Estimates only: a machine-learned model predicted what each named method would give, and no value below is a calculation or measurement. Some random noise has been added.

Within ML-predicted HSE06, the incremental interstitial binding energy for the defect in germanium made by adding one Hf atom in an interstitial position to the vacancy-dopant cluster B2V (remark: all defects neutral) comes to 5.02 eV.
The ML-predicted HSE06 complex binding energy (sum of the two neutral formation energies minus that of the neutral pair) for the 1NN complex of Ti at an interstitial site with substitutional Hf in germanium is about 1.2 eV.
In the case of Cd(0001) bonded to B-ended NbB2(0001) (aluminium diboride structure) with Cl at a dose of 1.2e15 cm^-2 in between (remark: not checked against measurements), the relaxed work of separation (impurity left on the energetically preferred surface) from ML-predicted r2SCAN is about 0.00 J/m².
When Be at a site normally held by Si at the junction of NbSi2 and SiGe(110) (remark: an idealized interface) is treated with ML-predicted r2SCAN, the interface segregation energy is about -1.1 eV.
